Estimates, from a fitted model

Columns: ML-estimated band-gap energy [eV]; ML-estimated thermal conductivity [W/(m K)]
Dy2Ti2S2O5 1.85, 2.95
Ba₂GeSb₂ 0.46, 0.95
AlBrO 6.38, 5.6
Tl2Se2.9S0.1 1.22, 0.369
Ge₀.₆Si₀.₄O₂ 6.32, 8.7
Ba₀.₃Sr₀.₇B₂Se₄ 2.80, 1.27
SiMo3Pd6S3O23 2.04, 3.29
TlAuS₂ (thallium gold sulfide) 1.20, 1.12